Formula	Functional	Remark	Ideal work of separation [J m-2]
bilayer GeTe3F	ML-r2SCAN+rVV10	this method failed a lab check	0.321
bilayer of OsOBr2	ML-r2SCAN+rVV10	this method failed a lab check	0.284
bilayer of CdP4N2H4Cl2	ML-r2SCAN+rVV10	this method failed a lab check	0.330
bilayer of VO2F2	ML-r2SCAN+rVV10	this method failed a lab check	0.282
bilayer of MnSb2Se4	ML-r2SCAN+rVV10	this method failed a lab check	0.307
bilayer GeP2S6	ML-r2SCAN+rVV10	this method failed a lab check	0.259
bilayer of SiAs	ML-r2SCAN+rVV10	this method failed a lab check	0.257
bilayer of TlSnTe3	ML-r2SCAN+rVV10	this method failed a lab check	0.347
bilayer of MnAs2Te4	ML-r2SCAN+rVV10	this method failed a lab check	0.332
bilayer of InTe	ML-r2SCAN+rVV10	this method failed a lab check	0.229
bilayer of SrHCl	ML-r2SCAN+rVV10	this method failed a lab check	0.374
bilayer of GeF(OH)	ML-r2SCAN+rVV10	this method failed a lab check	0.397
bilayer of Ta2CuSe4	ML-r2SCAN+rVV10	this method failed a lab check	0.390
bilayer CoSb2O3Br2	ML-r2SCAN+rVV10	this method failed a lab check	0.251
bilayer of Ge2SeS	ML-r2SCAN+rVV10	this method failed a lab check	0.442
bilayer VPt2Te2	ML-r2SCAN+rVV10	this method failed a lab check	0.429
bilayer of NbOsS4	ML-r2SCAN+rVV10	this method failed a lab check	0.370
bilayer of LuOBr	ML-r2SCAN+rVV10	this method failed a lab check	0.272
bilayer of GaTe	ML-r2SCAN+rVV10	this method failed a lab check	0.232
bilayer CrOBr	ML-r2SCAN+rVV10	this method failed a lab check	0.251
bilayer of TaSe3	ML-r2SCAN+rVV10	this method failed a lab check	0.381
bilayer of NbRuS4	ML-r2SCAN+rVV10	this method failed a lab check	0.373
bilayer of ThTe3	ML-r2SCAN+rVV10	this method failed a lab check	0.294
bilayer Nb2PtSe6	ML-r2SCAN+rVV10	this method failed a lab check	0.354